Crystal & Symmetry & System & Method & Remark & Result \\
\hline
junction between AlGaAs (Al content 68.75%) and CdSSe (Se content 6.25%), pseudomorphic on MgS(001) & - & - & ML-HSE06 + spin-orbit coupling & this method failed a lab check & valence band step from CdS$_{0.9375}$Se$_{0.0625}$ to Al$_{0.6875}$Ga$_{0.3125}$As 1.04 eV \\
Cu$_{4}$HfTe$_{4}$ & I$\bar{4}$2m & - & ML-DFT (r2SCAN) & - & rigidity modulus 28.8 GPa \\
Cd(0001)/1L ZrSe$_{3}$ & - & - & ML-r2SCAN+rVV10 with HSE06 band edges & this method failed a lab check & n-type Schottky barrier height 0.38 eV \\
junction between AlGaN (Al content 18.75%) and InAlN (In content 18.75%), pseudomorphic on In$_{0.375}$Ga$_{0.625}$N(0001) & - & - & ML-HSE06 + spin-orbit coupling & this method failed a lab check & valence band step from In$_{0.1875}$Al$_{0.8125}$N to Al$_{0.1875}$Ga$_{0.8125}$N 0.25 eV \\
Cs(NH$_{3}$)$_{2}$NH$_{2}$ & C222$_{1}$ & - & ML-r2SCAN+rVV10 & - & effective mass (holes) 6.9 m0 \\
cryolite-type Na$_{3}$ScF$_{6}$ & - & $\mathrm{S_{F}}$ & ML-hybrid DFT (HSE06) & further charges may be stable & E(+/0) - E$_{VBM}$ 4.12 eV \\
Na2CaBe3Al2S8 & Pca21 & (100) surface & ML-DFT (r2SCAN) & - & surface energy γ 0.53 J/m² \\
La$_{3}$MgAg$_{2}$ & P4/mmm & - & ML-DFT (r2SCAN) & - & plasma energy ħω_p 3.66 eV \\